Estimates for ideal, clean interfaces

When tetragonal AgLaOS(102) with a pyrite-type CuS2(100) overlayer is calculated with surrogate r2SCAN+rVV10 (remark: this method failed a lab check: work of separation), the work of interfacial separation is 0.76 J m⁻².
We ran surrogate r2SCAN+rVV10 on R-3c Ni3C(11-23) on Imm2 SrSi6N8(010) (remark: this method failed a lab check: work of separation) and found that its work of interfacial separation is 2.42 J m⁻².
We ran surrogate r2SCAN+rVV10 on rhombohedral CaPdF6(01-12) with a rhombohedral Sb(0001) overlayer (remark: this method failed a lab check: work of separation) and found that its work of interfacial separation is 0.73 J m⁻².
When a film of Cd(0001) on delafossite-type PtCoO2(01−12) is calculated with surrogate r2SCAN+rVV10 (remark: this method has passed no lab check, and failed one on pairs that react), the work of separation (WoS) is 1.44 J m⁻².
We ran surrogate r2SCAN+rVV10 on cubic Ba3SnO(111) with a cubic LiZn(111) overlayer and found that its work of interfacial separation is 1.04 J m⁻².
We ran surrogate r2SCAN+rVV10 on tetragonal CuGaS2(110) with a tetragonal Ni2B(101) overlayer (remark: this method failed a lab check: work of separation) and found that its work of interfacial separation is 1.88 J m⁻².
When fcc Ag(111) with a cubic PdCu3(100) overlayer is calculated with surrogate r2SCAN+rVV10, the work of interfacial separation is 2.89 J m⁻².
When δ-NbN(100) with a B2 HoRh(100) overlayer is calculated with surrogate r2SCAN+rVV10, the work of interfacial separation is 2.93 J m⁻².
When tetragonal Th2N2Te(103) with a cubic RbH(110) overlayer is calculated with surrogate r2SCAN+rVV10, the work of interfacial separation is 0.64 J m⁻².
When trigonal BiPO4(10-10) with a monoclinic SrSiO3(10-1) overlayer is calculated with surrogate r2SCAN+rVV10, the work of interfacial separation is 1.27 J m⁻².
We ran surrogate r2SCAN+rVV10 on cubic ScN(100) with a hexagonal BN(0001) overlayer and found that its work of interfacial separation is 0.36 J m⁻².
We ran surrogate r2SCAN+rVV10 on hexagonal Na3P(10-10) with a rhombohedral KErTe2(10-14) overlayer and found that its work of interfacial separation is 0.52 J m⁻².
When cubic ZnS(110) with an orthorhombic Ti3B4(001) overlayer is calculated with surrogate r2SCAN+rVV10 (remark: this method failed a lab check: work of separation), the work of interfacial separation is 1.71 J m⁻².
When rhombohedral RbSmS2(11-20) with a tetragonal K2MgH4(001) overlayer is calculated with surrogate r2SCAN+rVV10, the work of interfacial separation is 0.42 J m⁻².
We ran surrogate r2SCAN+rVV10 on orthorhombic AlGaN2(010) [wurtzite (10-10)] with a rhombohedral Sr3P2O8(01-15) overlayer and found that its work of interfacial separation is 1.07 J m⁻².
When monoclinic Ir4Si5(001) with a cubic NbC(100) overlayer is calculated with surrogate r2SCAN+rVV10, the work of interfacial separation is 2.54 J m⁻².
When cubic CdSe(110) with a body-centered tetragonal In(001) overlayer is calculated with surrogate r2SCAN+rVV10 (remark: this method failed a lab check: work of separation), the work of interfacial separation is 0.52 J m⁻².
We ran surrogate r2SCAN+rVV10 on hexagonal TiSe(10-10) with a D022 NbGa3(001) overlayer and found that its work of interfacial separation is 1.46 J m⁻².
When phase III KNO3(11-20) with a cubic C(110) overlayer is calculated with surrogate r2SCAN+rVV10, the work of interfacial separation is 1.2 J m⁻².
When B2 VTc(100) with an orthorhombic BiTi8O7(010) overlayer is calculated with surrogate r2SCAN+rVV10, the work of interfacial separation is 3.66 J m⁻².
We ran surrogate r2SCAN+rVV10 on cubic TaN(100) with a body-centered tetragonal In(001) overlayer and found that its work of interfacial separation is 1.14 J m⁻².
We ran surrogate r2SCAN+rVV10 on cubic SrHg(110) with a trigonal HfTe2(0001) overlayer and found that its work of interfacial separation is 0.98 J m⁻².
We ran surrogate r2SCAN+rVV10 on cubic KBr(100) with a scheelite-type HfGeO4(001) overlayer and found that its work of interfacial separation is 0.31 J m⁻².
When tetragonal Ba3In2O6(001) with an α-Pt2Si(112) overlayer is calculated with surrogate r2SCAN+rVV10 (remark: this method failed a lab check: work of separation), the work of interfacial separation is 1.35 J m⁻².
We ran surrogate r2SCAN+rVV10 on trigonal SrMg2As2(0001) with a cubic TaN(100) overlayer (remark: this method failed a lab check: work of separation) and found that its work of interfacial separation is 1.22 J m⁻².
When hexagonal Ti(10-11) with a cubic HoTe(100) overlayer is calculated with surrogate r2SCAN+rVV10, the work of interfacial separation is 2.1 J m⁻².
When fluorite-type HgF2(111) with a cubic ZrRu(100) overlayer is calculated with surrogate r2SCAN+rVV10 (remark: this method failed a lab check: work of separation), the work of interfacial separation is 4.96 J m⁻².
We ran surrogate r2SCAN+rVV10 on cubic LiZn(100) with a cubic AuZn(100) overlayer and found that its work of interfacial separation is 2.81 J m⁻².
When cubic CsF(100) with a tetragonal AgAlS2(101) overlayer is calculated with surrogate r2SCAN+rVV10, the work of interfacial separation is 0.46 J m⁻².
We ran surrogate r2SCAN+rVV10 on P-4m2 AlInP2(100) [zincblende (110)] on Immm Sr2PdO3(001) and found that its work of interfacial separation is 0.94 J m⁻².
We ran surrogate r2SCAN+rVV10 on Im-3m Cr(100) on P6/mmm ThNi2(10-11) and found that its work of interfacial separation is 2.98 J m⁻².
When Pnma Ni2Si(101) on P21/c Ba2Bi2O5(10-1) is calculated with surrogate r2SCAN+rVV10 (remark: this method failed a lab check: work of separation), the work of interfacial separation is 1.2 J m⁻².